Estimated by a model fitted to DFT

| formula | theory | remark | work of separation [J/m²] |
|---|---|---|---|
| Pmn21 Cu2ZnSiS4(010) on Immm Li2PdO2(001) | ML-estimated r2SCAN+rVV10 | - | 0.4 |
| ZrB2(0001) [P6/mmm] on top of NbN(100) [Fm-3m] | ML-estimated r2SCAN+rVV10 | - | 3.5 |
| P42/mnm RuO2(100) on I-4 Ni3P(110) | ML-estimated r2SCAN+rVV10 | - | 1.7 |
| PtGe(001) [Pnma] on top of Sr3Sn2O7(100) [Cmcm] | ML-estimated r2SCAN+rVV10 | this method failed a lab check: work of separation | 1.1 |
| CdSe(110) [F-43m] on top of RuSb2(010) [Pnnm] | ML-estimated r2SCAN+rVV10 | - | 0.9 |
| ZrIr3(110) [Pm-3m] on top of PaIr3(100) [Pm-3m] | ML-estimated r2SCAN+rVV10 | - | 5.2 |
| CaTi2O4(010) [Cmcm] on top of Ta(110) [Im-3m] | ML-estimated r2SCAN+rVV10 | - | 3 |
| CdSe(110) [F-43m] on top of SiSe2(010) [Ibam] | ML-estimated r2SCAN+rVV10 | - | 0.2 |
| Pm-3m VRh3(100) on Fm-3m HgF2(110) | ML-estimated r2SCAN+rVV10 | this method failed a lab check: work of separation | 3.2 |
| Fm-3m VH2(110) on Fm-3m Ni(111) | ML-estimated r2SCAN+rVV10 | - | 3.6 |
| Cs2ZrCl6(111) [Fm-3m] on top of Cu2MgSiS4(010) [Pmn2_1] | ML-estimated r2SCAN+rVV10 | - | 0.3 |
| CsO(011) [Immm] on top of B6As(01-12) [R-3m] | ML-estimated r2SCAN+rVV10 | - | 0.3 |
| Pm-3m Ti3InN(111) on Pn-3m Cu2O(111) | ML-estimated r2SCAN+rVV10 | this method failed a lab check: work of separation | 4.3 |
| HoTl(110) [Pm-3m] on top of YTaO4(001) [P2/c] | ML-estimated r2SCAN+rVV10 | this method failed a lab check: work of separation | 1.5 |
| CsPbF3(100) [Pm-3m] on top of Ge2ON2(110) [Cmc2_1] | ML-estimated r2SCAN+rVV10 | - | 1 |
| HfSiO4(101) (zircon type)/Os(0001) interface | ML-estimated r2SCAN+rVV10 | this method failed a lab check: a work of adhesion's change between two substrates | 1.2 |
| I-42d SiO2(001) on P-421m AgYTe2(100) | ML-estimated r2SCAN+rVV10 | - | 1.4 |
| Cu(111) [Fm-3m] on top of NbIr3(111) [Pm-3m] | ML-estimated r2SCAN+rVV10 | - | 4 |
| SrS2(001) [I4/mcm] on top of ZnGa2O4(100) [Fd-3m] | ML-estimated r2SCAN+rVV10 | - | 2 |
| Rh(100) [Fm-3m] on top of BeTe(100) [F-43m] | ML-estimated r2SCAN+rVV10 | this method failed a lab check: work of separation | 2.6 |
| Cu(110) [Fm-3m] on top of Ag2SeO4(001) [Fddd] | ML-estimated r2SCAN+rVV10 | this method failed a lab check: work of separation | 1.6 |
| La(001) on TaN-ended Ta2N(11−21) (ε-Fe2N structure) | ML-estimated r2SCAN+rVV10 | this method has passed no lab check, and failed one on pairs that react | 2.5 |
| Cr(110) [Im-3m] on top of Ta3B2(111) [P4/mbm] | ML-estimated r2SCAN+rVV10 | - | 4.5 |
| RuB2(210) (ruthenium diboride type)/Pd(001) interface | ML-estimated r2SCAN+rVV10 | this method has passed no lab check, and failed one on pairs that react | 4 |
| TiAlN2(110) [P4/mmm] [rock salt (100)] on top of FeAl6(100) [Cmcm] | ML-estimated r2SCAN+rVV10 | - | 1.8 |
| Pt2Te3(0001) [R-3m] on top of YCu5(10-10) [P6/mmm] | ML-estimated r2SCAN+rVV10 | - | 1.6 |
| NbIr3(100) [Pm-3m] on top of Sr4P2O(001) [I4/mmm] | ML-estimated r2SCAN+rVV10 | this method failed a lab check: work of separation | 2 |
| LiCl(100) [Fm-3m] on top of Cu2CdSnS4(001) [I-42m] | ML-estimated r2SCAN+rVV10 | - | 0.3 |
| TiAl(101) on C-ended W2C(110) (ζ-Fe2N structure) | ML-estimated r2SCAN+rVV10 | this method has passed no lab check, and failed one on pairs that react | 3.7 |
| CuAl(10-1) [C2/m] on top of Ti2GaN(0001) [P6_3/mmc] | ML-estimated r2SCAN+rVV10 | - | 3.9 |
| Cmcm ScSi(010) on P42/mnm RuO2(100) | ML-estimated r2SCAN+rVV10 | - | 3.5 |
| IrGe(011) [Pnma] on top of Pd7Se2(001) [P2_1/c] | ML-estimated r2SCAN+rVV10 | - | 2.5 |